A fitted model's guesses for possibly hypothetical materials.

At the ML-r2SCAN+rVV10 level, Zn6Hg2SeS7 (I4122) shows an effective mass of holes of 0.93 m0.
According to ML-DFT (r2SCAN), RaYBS4 (P-1) has an effective mass of holes of 1.14 m0.
At the ML-DFT (r2SCAN) level, NdAc7O8Te4 (P21/m) shows an effective mass of holes of 0.85 m0.
At the ML-r2SCAN+rVV10 level, the cesium tin arsenide Cs5SnAs3 (Pnma) shows an effective mass of holes of 3.00 m0.
At the ML-r2SCAN+U level, Sr3Co2MoWO12 (P4mm) shows an effective mass of holes of 1.54 m0.
At the ML-DFT (r2SCAN) level, the barium yttrium aluminum telluride Ba2YAlTe5 (Cmc21) shows an effective mass of holes of 0.79 m0.
According to ML-DFT (r2SCAN), Sr10Al4CdBi4Au2O14 (P21/c) has an effective mass of holes of 0.66 m0.
At the ML-r2SCAN+U level, LiMn3(HPO4)2(PO4) (C2/c) shows an effective mass of holes of 12.8 m0.
According to ML-r2SCAN+U, RaCe2Mg2As2O11 (R-3) has an effective mass of holes of 43 m0.
At the ML-DFT (r2SCAN) level, Ag2Mo3Te3O16 (C2) shows an effective mass of holes of 7.3 m0.
At the ML-DFT (r2SCAN) level, the barium tungsten oxide BaW4O9 (C2/c) shows an effective mass of holes of 3.5 m0.
According to ML-r2SCAN+rVV10, C30H24PtN4O8 (P-1) has an effective mass of holes of 11.6 m0.
At the ML-r2SCAN+U level, V4O5F3 (P-1) shows an effective mass of holes of 3.8 m0.
At the ML-r2SCAN+rVV10 level, Cu2ZnSnO4 (Pbcn) shows an effective mass of holes of 3.17 m0.
According to ML-r2SCAN+rVV10, averaged at 300 K, the barium lanthanum vanadium oxide Ba2LaVO6 (Fm-3m) has a direction-averaged hole mass of 2.30 m0.
At the ML-r2SCAN+U level, KMn2(PO4)3 (R-3) shows an effective mass of holes of 7.7 m0.